ML-HSE06 gives C3H4KN9O3 (space group P-1) a predicted electronic band gap of 3.74 eV.
ML-HSE06 predicts that KLiSrCl4 (space group Imma) has a predicted electronic band gap of 6.47 eV.
ML-HSE06 gives Sr12MnGa3C4N16 (space group P21212) a predicted electronic band gap of 1.57 eV.
ML-HSE06 predicts that Mg2MnO8Ti3 (space group R-3m, no. 166) has a predicted electronic band gap of 1.22 eV.
ML-HSE06 gives CdFeNpO10OsV (space group P2/m, no. 10) a predicted electronic band gap of 1.74 eV.
ML-HSE06 gives PtSSi (space group Pmn2_1, no. 31) a predicted electronic band gap of 1.29 eV.
ML-HSE06 predicts that Ba2F2MgSe2 (space group P-4m2, no. 115) has a predicted electronic band gap of 3.70 eV.
ML-HSE06 predicts that BaBrFMgO (space group Amm2, no. 38) has a predicted electronic band gap of 5.31 eV.
ML-DD-r²SCANH with spin-orbit coupling gives Gd4LuNp3O20 (space group I41/amd) a predicted electronic band gap of 2.78 eV.
ML-HSE06 gives Be6C3GeN12Sn2 (space group I-4, no. 82) a predicted electronic band gap of 3.94 eV.
ML-HSE06 gives N8Ta3Ti4 (space group P4_332, no. 212) a predicted electronic band gap of 0.00 eV.
ML-GW (G₀W₀@r²SCAN) gives Ca2LaNaS4 (space group P2/m, no. 10) a predicted electronic band gap of 3.77 eV.
ML-HSE06 gives MoS3ScSr (space group P2_1/m, no. 11) a predicted electronic band gap of 0.00 eV.
ML-HSE06 gives Al2Na4S5 (space group P2_1/c, no. 14) a predicted electronic band gap of 4.32 eV.
an ML model of an optimally tuned hybrid with spin-orbit coupling predicts that Cs2S10Sn5Zn (space group P4_2/n, no. 86) has a predicted electronic band gap of 2.94 eV.
ML-HSE06 predicts that NbTcN (space group P4/mmm) has a predicted electronic band gap of 0.00 eV.
ML-GW (G₀W₀@HSE06) gives Ca2Be3Se5 (space group P3m1) a predicted electronic band gap of 3.18 eV.
ML-HSE06 predicts that CdSe (space group Pmmn) has a predicted electronic band gap of 1.62 eV.
ML-HSE06 gives Be6Se5Te3Zn2 (space group Cm, no. 8) a predicted electronic band gap of 3.00 eV.
ML-HSE06 predicts that K2AgSbO4 (space group P4/mmm) has a predicted electronic band gap of 1.19 eV.
ML-DD-RSH-CAM with spin-orbit coupling gives Cs9GdS4Se6Te4 (space group R3, no. 146) a predicted electronic band gap of 2.86 eV.
ML-GW (G₀W₀@r²SCAN) predicts that C2Nd16O23 (space group R-3m, no. 166) (remark: 4f levels left out) has a predicted electronic band gap of 4.75 eV.
ML-HSE06 predicts that CaMg5Y2 (space group I4/mmm, no. 139) has a predicted electronic band gap of 0.00 eV.
ML-HSE06 gives Ce2InO9Sr3 (space group P-3m1, no. 164) a predicted electronic band gap of 0.00 eV.